Approximate values: calculated results with some random noise added.

The approximate HSE06 number for the energy on the substitutional site in the interior of Ge relative to the main interface site of Bi_Ge at the GaAs/Ge(001) heterointerface (1.55×10¹⁴ cm⁻²) is 0.03 eV.
When Al in place of Ge or Si at the interface of Si0.5Ge0.5 on Si(111) (1.95×10¹⁴ per cm²) (remark: the alloy is an ordered stand-in) is treated with approximate r2SCAN, the substitutional impurity energy on the germanium site in the bulk region of Si0.5Ge0.5, referenced to the principal interface site is about 0.0 eV.
The approximate r2SCAN data give the energy on the Si site in the first atomic layer of Si0.5Ge0.5 relative to the main interface site for Si0.5Ge0.5 on (110) Si with Tl substitution for either Ge or Si at the interface (1.19×10¹⁴ cm⁻²) (remark: the alloy is an ordered stand-in) as 0.0 eV.
The approximate HSE06 prediction for the energy difference ΔE (substitutional site in the 2nd Si atomic plane minus main interfacial site) of substitutional Te on Ge or Si sites at the Si/Si0.75Ge0.25(001) heterointerface (1.66×10¹⁴ cm⁻²) (remark: the alloy is an ordered stand-in) is 0.0 eV.
Estimated E_rel of an interstitial in bulk Ge vs. the main interface site for the O interstitial at the interface between GaAs and the Ge(001) substrate (1.55×10¹⁴ cm⁻²) (remark: a nearly equal site gives another shift) (approximate r2SCAN): 0.10 eV.
Based on approximate r2SCAN, the substitutional impurity energy on the indium site in the bulk region of InP, referenced to the principal interface site for Cd incorporated on Ga or In sites at the In0.5Ga0.5As/InP(001) heterojunction interface (1.43×10¹⁴ cm⁻²) is estimated at about 0.2 eV.
Entry for Be incorporated on Ga or In sites at the In0.25Ga0.75N/GaN(0001) heterojunction interface (2.85×10¹⁴ cm⁻²): approximate r2SCAN substitutional impurity energy on the gallium site in the bulk region of In0.25Ga0.75N, referenced to the principal interface site = about -0.09 eV.
Evaluating the substitutional impurity energy on the gallium site in the bulk region of In0.5Ga0.5P, referenced to the principal interface site for Cd incorporated on Ga or In sites at the In0.5Ga0.5P/GaAs(001) heterojunction interface (1.56×10¹⁴ cm⁻²) with approximate r2SCAN gives about 0.15 eV.
For Si0.75Ge0.25 on (110) Si with Mg substitution for either Ge or Si at the interface (1.19×10¹⁴ cm⁻²) (remark: another sort of site lies lower; the alloy is an ordered stand-in), the approximate HSE06 energy of an interstitial at the interface relative to the main interface site is about 0.02 eV.
System: substitutional C on Ge or Si sites at the Si0.5Ge0.5/Ge(001) interface (1.55×10¹⁴ cm⁻²) (remark: the alloy is an ordered stand-in); functional: approximate HSE06; ΔE (substituting for Ge in Si0.5Ge0.5 atomic layer 2, relative to the main interface site): 0.05 eV.
Property: ΔE (substituting for Ga in Al0.25Ga0.75N atomic layer 2, relative to the main interface site); system: Mg incorporated on Al or Ga sites at the Al0.25Ga0.75N/GaN(0001) heterojunction interface (2.85×10¹⁴ cm⁻²); approximate r2SCAN value: about 0.05 eV.
For the substitutional impurity energy on the phosphorus site in the bulk region of In0.5Ga0.5P, referenced to the principal interface site for N incorporated on As or P sites at the In0.5Ga0.5P/GaAs(001) heterojunction interface (1.56×10¹⁴ cm⁻²), the approximate r2SCAN value is 0.0 eV.
When Mg replacing Ge or Si at the interface between Ge and the Si(001) substrate (1.69×10¹⁴ cm⁻²) is treated with approximate r2SCAN, the relative energy ΔE (Si site, Si atomic layer 6, main interface site = 0) is about 0.9 eV.
If approximate HSE06 is used for interstitial Cu at the In0.5Al0.5As/InP(001) interface (1.43×10¹⁴ cm⁻²), the resulting energy of an interstitial in bulk InP relative to the main interface site is about 0.0 eV.
